Learned estimates of DFT results for known or invented materials

Li2Mg5S6 (P42/nmc)
functional: ML-r²SCAN
electron effective mass: 0.36 m_0

Rh$_3$Sn$_3$InMnK$_4$Cl$_{16}$ (P$\bar{1}$)
functional: ML-r2SCAN+U+rVV10
electron effective mass: 2.8 m_0

C$_6$H$_{11}$NO$_4$ (C2)
functional: ML-r2SCAN+rVV10
electron effective mass: 5.8 m_0

C$_8$H$_{12}$MnBr$_2$O$_4$S (Pmc2$_1$)
functional: ML-r2SCAN+rVV10
electron effective mass: 9.3 m_0

C$_{14}$Li$_{13}$Cl$_2$NO$_4$ (P$\bar{1}$)
functional: ML-r2SCAN+rVV10
electron effective mass: 2.54 m_0

In$_2$ZnTe$_2$Se$_2$ (P1)
functional: ML-r2SCAN+rVV10
electron effective mass: 0.157 m_0

CaAc2MnS5 (I4/mcm)
functional: ML-r2SCAN+rVV10
electron effective mass: 0.63 m_0

La2Ti5O13 (C2)
functional: ML-r²SCAN
electron effective mass: 2.44 m_0

Si$_5$O$_4$Se$_6$ (I$\bar{4}$)
functional: ML-r²SCAN
electron effective mass: 0.64 m_0

K2LiAsBr6 (R-3, no. 148)
functional: ML-r2SCAN+rVV10
electron effective mass: 0.76 m_0

AlCl2H19Mn8N2 (P21)
functional: ML-r2SCAN+rVV10
electron effective mass: 4.8 m_0

GaNa$_2$KH$_6$ (R3)
functional: ML-r²SCAN
electron effective mass: 0.53 m_0